These calculated values have been blurred a little, so none is exact

α-Al2O3, one Hf atom in place of a host Al atom as a nearest neighbour of La substituting for Al by approximate HSE06 => binding energy (positive if they attract) (Hf_Al(-1) + La_Al(0) → Hf_Al–La_Al(-1)) 0.6 eV
cubic Y2O3 [Ia-3], single Hf atom replacing Y paired with the Ge_Y substitutional defect at nearest-neighbour distance by approximate HSE06 (remark: some electrons of Ge_Y(-2) may be the host's own) => binding energy (attraction positive) for Ge_Y(-2) + Hf_Y(0) → Ge_Y–Hf_Y(-2) 1.09 eV
rhombohedral LaAlO3, complex of a nitrogen atom occupying an oxygen site and the aluminum vacancy by approximate HSE06 => fixed-charge binding energy (q = -4) -0.91 eV
HfSiO4 [I41/amd], nearest-neighbor pair of a Ti atom occupying a Hf site and Al on the Si site by approximate HSE06 => energy gain upon Al_Si(-1) + Ti_Hf(-1) → Al_Si–Ti_Hf(-2) -0.04 eV
InGaZnO4 [P2/m], Ga_Zn substitution next to Ga replacing a Zn atom, an ordered alloy by approximate HSE06 => binding energy (positive if they attract) (between neutral defects) -0.39 eV
α-quartz SiO2, complex of Hf at a Si site and substitutional Mg on the Si sublattice by approximate HSE06 (remark: the host may rearrange around Hf_Si–Mg_Si(0); the host may rearrange around Mg_Si(0)) => binding energy of the neutral pair 1.56 eV
o-HfO2 [Pca21], Ti_Hf substitution paired with a Hf vacancy by approximate HSE06 (remark: Ti_Hf–v_Hf(+2) can rearrange into a lower defect; the host may rearrange around Ti_Hf–v_Hf(+2); Ti_Hf–v_Hf can rearrange into a lower defect; the host may rearrange around Ti_Hf(+2); v_Hf(0) can rearrange into a lower defect; the host may rearrange around v_Hf(0); v_Hf can rearrange into a lower defect) => complex binding energy for total charge +2 0.75 eV
HfZrO4 [Pc], substitutional Sr on the Hf site next to the O vacancy, an ordered alloy by approximate HSE06 => binding energy of the pair in charge state -1 0.91 eV
wurtzite ZnO [P63mc], Ag on Zn's site next to Mg on Zn's site by approximate HSE06 => binding energy (positive if they attract) (Ag_Zn(0) + Mg_Zn(0) → Ag_Zn–Mg_Zn(0)) -0.16 eV
4H-SiC, P occupying one C site in the first coordination shell of the O_i defect by approximate HSE06 (remark: P_C–O_i(+1) is lower with its parts further apart) => binding energy (positive if they attract) (P_C(+1) + O_i(0) → P_C–O_i(+1)) 0.05 eV